Approximate values: calculated results with some random noise added.

If you need the lowest energy found at a separation of 4.7 Å relative to the nearest-neighbor pair (charge state +3) for Al_Mg-V_O in rock-salt MgO, approximate DFT (r2SCAN) gives -0.21 eV.
System: Bi_Si-Sn_Si in diamond cubic Si (Fd-3m); functional: approximate DFT (r2SCAN); lowest energy found at a separation of 4.52 Å relative to the nearest-neighbor pair (charge state +1): -0.07 eV.
The predicted lowest energy found at a separation of 3.85 Å relative to the nearest-neighbor pair (charge state -1) for Ca_Al-Ga_Al in α-Al2O3 (R-3c), using approximate DFT (r2SCAN), is about -0.05 eV.
For C on O's site next to Hf on Zr's site in monoclinic ZrO2 (P21/c), the lowest energy found at a separation of 4.27 Å relative to the nearest-neighbor pair (charge state -2) expected from approximate DFT (r2SCAN) is about -0.03 eV.
If approximate DFT (r2SCAN) is used for Ta_Sn-V_O in rutile SnO2, the resulting lowest energy found at a separation of 3.81 Å relative to the nearest-neighbor pair (charge state +3) is 0.12 eV.
Checked the approximate DFT (r2SCAN) lowest energy found at a separation of 4.36 Å relative to the nearest-neighbor pair (charge state -1) for As_Si-Mg_Si in 4H-SiC (P6_3mc) and got about 0.39 eV.
We consider O_N-Zr_Al in w-AlN, for which the approximate DFT (r2SCAN) lowest energy found at a separation of 3.08 Å relative to the nearest-neighbor pair (charge state +2) is 0.2 eV.
According to approximate DFT (r2SCAN), the lowest energy found at a separation of 3.85 Å relative to the nearest-neighbor pair (charge state -2) for C_Si-Zn_Si in c-Si equals about 0.66 eV.
Entry for C_S-Mo_W in tungstenite (WS2) (P6_3/mmc): approximate DFT (r2SCAN) lowest energy found at a separation of 3.96 Å relative to the nearest-neighbor pair (charge state -2) = 0.03 eV.
